Estimates, from a fitted model

For each compound: ML-estimated band gap [eV]; ML-estimated bulk modulus [GPa]
manganese(II) carbodiimide 3.50 87
BaAl₂Pb₂O₆ 3.74 63
Eu₃Ag₂O₄ (C2/m, #12) 1.53 84
TaCuSe₃ 0.78 38.5
Si₀.₀₄S₃.₀₆Sb₀.₇₉Bi₁.₁₁ 1.36 33.7
EuMnSiS₄ 2.39 47.0
Pr₃Ni₂O₆.₉₆S₀.₀₄ 1.67 147
Zn₃Dy₂P₄Se₁₆ 1.98 31.2
Nd₂Mo₀.₉₅Ta₀.₀₅S₃O₁₂ (P-1, #2) 3.07 53
NSI 2.47 11.6
BaMn₂S₃ 2.38 51
Bi2O1.71S1.29 1.24 74
NaSnSb 0.38 25.9
Cs₀.₉₉Rb₀.₀₁InTe₂ 2.13 13.9
BaGaAlSe4 3.29 32.2
W2Rh2O9 1.52 198